Estimates, from a fitted model

Each compound, then its ML-estimated refractive index
CsNaO4Se | 1.55
Cu2MnSr4Te7 | 3.10
Cd2Ni2O9Ta2 | 2.15